ML estimates for materials that may not exist

## (22̄1)-oriented Ba₄HfN₄ surface (space group P1̄), from the bulk band edges
ML-DFT-r2SCAN results
VBM depth below vacuum: 1.72 eV

## LiLuO2 (space group Pnma), (001) surface, from the bulk band edges
ML-DFT-HSE06 results
VBM depth below vacuum: 6.83 eV

## (101̄)-oriented YScSe₃ surface (space group P2₁/m), from the bulk band edges
ML-r²SCAN+rVV10 results
VBM depth below vacuum: 5.71 eV

## Mg2GeS4 (space group Pnma), (100) surface, from the bulk band edges
ML-DFT-HSE06 results
VBM depth below vacuum: 7.76 eV

## (110)-oriented CsRb₂IrH₆ surface (space group Fm3̄m), from the bulk band edges
ML-DFT-HSE06 results
VBM depth below vacuum: 5.02 eV

## (101̄1)-oriented SrIn₂N₂ surface (space group P6₃/mmc), from the bulk band edges
ML-DFT-r2SCAN results
VBM depth below vacuum: 2.89 eV

## (100)-oriented TiO₂ surface (space group P2₁/c), from the bulk band edges
ML-DFT-r2SCAN results
VBM depth below vacuum: 7.98 eV

## (110)-oriented Fr₂PdCl₅ surface (space group P4/mmm), from the bulk band edges
ML-r²SCAN+rVV10 results
VBM depth below vacuum: 5.15 eV

## (101)-oriented NaBiF₄ surface (space group I4₁/amd), from the bulk band edges
ML-DFT-r2SCAN results
VBM depth below vacuum: 7.14 eV

## (0001)-oriented Ag₂GaBO₄ surface (space group P3̄1c), from the bulk band edges
ML-DFT-r2SCAN results
VBM depth below vacuum: 4.78 eV

## (010)-oriented SrGa₂S₄ surface (space group Cccm), from the bulk band edges
ML-DFT-HSE06 results
VBM depth below vacuum: 5.01 eV

## (112̄2)-oriented PbHf₂Ge₉O₂₄ surface (space group P3̄1m), from the bulk band edges
ML-DFT-HSE06 results
VBM depth below vacuum: 8.95 eV

## (001)-oriented Mn₃SiSe₅ surface (space group P1̄), from the bulk band edges
ML-DFT-r2SCAN results
VBM depth below vacuum: 5.41 eV

## (112̄0)-oriented Be₄BPS₄ surface (space group R3m), from the bulk band edges
ML-DFT-HSE06 results
VBM depth below vacuum: 6.13 eV

## (0001)-oriented SrAg₂Te₂ surface (space group P3̄m1), from the bulk band edges
ML-DFT-r2SCAN results
VBM depth below vacuum: 5.01 eV

## (101̄)-oriented Sr₂YbTaO₆ surface (space group P2₁/c), from the bulk band edges
ML-DFT-r2SCAN results
VBM depth below vacuum: 5.67 eV

## (112)-oriented Sc₂SSe₂ surface (space group Immm), from the bulk band edges
ML-DFT-HSE06 results
VBM depth below vacuum: 5.81 eV

## Ac(SeO3)Cl (space group Pnma), (101) surface, from the bulk band edges
ML-DFT-HSE06 results
VBM depth below vacuum: 8.03 eV

## (112)-oriented YNbO₄ surface (space group I4₁/a), from the bulk band edges
ML-DFT-HSE06 results
VBM depth below vacuum: 8.42 eV

## Ge2Zn(SeO4)2·2H2O (space group P21/c), (100) surface, from the bulk band edges
ML-DFT-HSE06 results
VBM depth below vacuum: 8.02 eV

## ZrVO4 (space group P2/c), (11-1) surface, from the bulk band edges
ML-r²SCAN+U results
VBM depth below vacuum: 6.10 eV

## (101̄1)-oriented MnZnSnO₄ surface (space group R3̄), from the bulk band edges
ML-DFT-HSE06 results
VBM depth below vacuum: 6.13 eV

## (100)-oriented NaBa₄Sb₃O₁₂ surface (space group Im3̄m), from the bulk band edges
ML-DFT-HSE06 results
VBM depth below vacuum: 5.17 eV

## (110)-oriented Sn₆GeO₈ surface (space group F4̄3m), from the bulk band edges
ML-DFT-r2SCAN results
VBM depth below vacuum: 5.05 eV